Estimated by a model fitted to DFT

Pm-3m LaZn(100) on Fm-3m TiN(100) was studied in estimated r2SCAN+rVV10, where its work of separation (WoS) equals 1.69 J/m².
Sb (0001) in contact with MoN (10−11) was studied in estimated r2SCAN+rVV10 (remark: this method has passed no lab check, and failed one on pairs that react), where its interfacial cleavage energy equals 1.58 J/m².
Nb₂AlC (0001) [P6₃/mmc]/Sr₂NI (0001) [R-3m] was studied in estimated r2SCAN+rVV10 (remark: this method failed a lab check: work of separation), where its work of separation (WoS) equals 0.79 J/m².
Within estimated r2SCAN+rVV10, WP₂ (010) [Cmc2₁]/PbS (100) [Fm-3m] (remark: this method failed a lab check: work of separation) is found to have a work of separation (WoS) of 0.51 J/m².
Within estimated r2SCAN+rVV10, Ni (111) [Fm-3m]/Si₂N₂O (110) [Cmc2₁] (remark: this method failed a lab check: work of separation) is found to have a work of separation (WoS) of 2.02 J/m².
Within estimated r2SCAN+rVV10, Hf₅Si₃ (10-10) [P6₃/mcm]/BaTiO₃ (110) [P4mm] (remark: this method failed a lab check: work of separation) is found to have a work of separation (WoS) of 2.6 J/m².
Within estimated r2SCAN+rVV10, Rh (001) in contact with BaO (110) (remark: this method failed a lab check: a work of adhesion's change between two substrates) is found to have an interfacial cleavage energy of 1.55 J/m².
Zr (0001) in contact with YTaO₄ (010) was studied in estimated r2SCAN+rVV10 (remark: this method failed a lab check: a work of adhesion's change between two substrates), where its interfacial cleavage energy equals 1.7 J/m².
Within estimated r2SCAN+rVV10, BaNiO₃ (11-20) [P6₃/mmc]/AuI (001) [P4₂/ncm] is found to have a work of separation (WoS) of 0.37 J/m².
R-3m NaYS2(10-11) on Pnma GeSe(100) was studied in estimated r2SCAN+rVV10, where its work of separation (WoS) equals 0.36 J/m².
Within estimated r2SCAN+rVV10, YTaO₄ (001) [P2/c]/SiGe (110) [F-43m] is found to have a work of separation (WoS) of 1.07 J/m².
Within estimated r2SCAN+rVV10, CaTi₂O₄ (001) [Cmcm]/Pd₅B₂ (201) [C2/c] is found to have a work of separation (WoS) of 2.26 J/m².
Within estimated r2SCAN+rVV10, SrCO₃ (101) [Pnma]/LiOH (001) [P4/nmm] is found to have a work of separation (WoS) of 0.44 J/m².
Cmc21 Rb2Se3(110) on F-43m GaAs(111)B was studied in estimated r2SCAN+rVV10, where its work of separation (WoS) equals 0.62 J/m².
Within estimated r2SCAN+rVV10, SrF₂ (110) [Fm-3m]/RbI (110) [Fm-3m] is found to have a work of separation (WoS) of 0.36 J/m².
Within estimated r2SCAN+rVV10, CsPbF₃ (110) [Pm-3m]/SiC₂N₄ (110) [Pn-3m] is found to have a work of separation (WoS) of 0.37 J/m².
I4/mcm Ta2Ni(110) on P-3m1 PtSe2(0001) was studied in estimated r2SCAN+rVV10, where its work of separation (WoS) equals 2.54 J/m².
K (110) [Im-3m]/MgAu (100) [Pm-3m] was studied in estimated r2SCAN+rVV10, where its work of separation (WoS) equals 1.19 J/m².
Within estimated r2SCAN+rVV10, TiAl₃ (101) [I4/mmm]/BaGeO₃ (001) [P2₁2₁2₁] (remark: this method failed a lab check: work of separation) is found to have a work of separation (WoS) of 1.37 J/m².
Pd₂Ge (10-10) [P-62m]/Ir₄Si₅ (10-1) [P2₁/m] was studied in estimated r2SCAN+rVV10, where its work of separation (WoS) equals 3.3 J/m².
Within estimated r2SCAN+rVV10, I4/mcm CoSn2(110) on I41/amd Mo2N(100) is found to have a work of separation (WoS) of 2.4 J/m².
P42/mnm SnO2(101) on P21/m HfS3(001) was studied in estimated r2SCAN+rVV10, where its work of separation (WoS) equals 0.3 J/m².
Within estimated r2SCAN+rVV10, ThN (111) [Fm-3m]/TiB₂ (10-12) [P6/mmm] is found to have a work of separation (WoS) of 3.37 J/m².
Within estimated r2SCAN+rVV10, ZrN (100) [Fm-3m]/Zr (10-10) [P6₃/mmc] is found to have a work of separation (WoS) of 2.78 J/m².
Within estimated r2SCAN+rVV10, Ti₃AlC (100) [Pm-3m]/GeTe (100) [Fm-3m] (remark: this method failed a lab check: work of separation) is found to have a work of separation (WoS) of 2.54 J/m².
Within estimated r2SCAN+rVV10, Ba₃In₂O₆ (001) [I4/mmm]/CuInTe₂ (001) [I-42d] is found to have a work of separation (WoS) of 0.79 J/m².
Ca₃BiN (110) [Pm-3m]/AgBr (100) [Fm-3m] was studied in estimated r2SCAN+rVV10, where its work of separation (WoS) equals 1.32 J/m².
Within estimated r2SCAN+rVV10, SrTiN₂ (001) [P4/nmm]/IrP₃ (100) [Im-3] is found to have a work of separation (WoS) of 1.46 J/m².
Within estimated r2SCAN+rVV10, SrHg (100) [Pm-3m]/Co (10-11) [P6₃/mmc] is found to have a work of separation (WoS) of 2.3 J/m².
Within estimated r2SCAN+rVV10, VTc (100) [Pm-3m]/Hf₂Si (101) [I4/mcm] is found to have a work of separation (WoS) of 4.47 J/m².
Within estimated r2SCAN+rVV10, Pm-3m SrMg(111) on P4/mmm CoPt(100) is found to have a work of separation (WoS) of 3.56 J/m².
Within estimated r2SCAN+rVV10, P21/c As2Se3(010) on I4/mmm Ba2ZnN2(001) is found to have a work of separation (WoS) of 0.78 J/m².